Estimates for ideal, clean interfaces

We ran ML-r²SCAN+rVV10 on Ti(0001) on HfO2(110) (polar orthorhombic hafnia type) (remark: this method failed a lab check: a work of adhesion's change between two substrates) and found that its work of separation is 2.71 J m⁻².

When double perovskite Ca3WO6(010) covered by rhombohedral BaTiO3(11-20) is calculated with ML-r²SCAN+rVV10, the work of separation is 2.45 J m⁻².

When B20 PdGa(111) covered by fcc Cu(111) is calculated with ML-r²SCAN+rVV10, the work of separation is 2.88 J m⁻².

When fcc Ni(110) covered by pyrite-type CuS2(100) is calculated with ML-r²SCAN+rVV10, the work of separation is 2.8 J m⁻².

We ran ML-r²SCAN+rVV10 on Ga(010) on LaScO3(100) (orthorhombic perovskite structure) (remark: this method failed a lab check: a work of adhesion's change between two substrates) and found that its work of separation is 1.18 J m⁻².

When tetragonal PbF4(001) covered by cubic ScPt3(100) is calculated with ML-r²SCAN+rVV10 (remark: this method failed a lab check: work of separation), the work of separation is 5.4 J m⁻².

When orthorhombic PdSe2(001) covered by cubic Ge(100) is calculated with ML-r²SCAN+rVV10, the work of separation is 0.88 J m⁻².

We ran ML-r²SCAN+rVV10 on monoclinic Sb2AsS2(20-1) covered by fcc Al(110) (remark: this method failed a lab check: work of separation) and found that its work of separation is 0.71 J m⁻².

We ran ML-r²SCAN+rVV10 on MAX-phase Ti2GaN(0001) covered by orthorhombic RuB2(110) and found that its work of separation is 5.92 J m⁻².

We ran ML-r²SCAN+rVV10 on Pa-3 SrN2O6(110) on Cc Cu2SiSe3(010) and found that its work of separation is 0.38 J m⁻².

When hexagonal Ti(0001) covered by cubic LaNi2(111) is calculated with ML-r²SCAN+rVV10, the work of separation is 2.86 J m⁻².

We ran ML-r²SCAN+rVV10 on B2 TiTc(100) covered by pyrite-type PdAs2(110) and found that its work of separation is 3.6 J m⁻².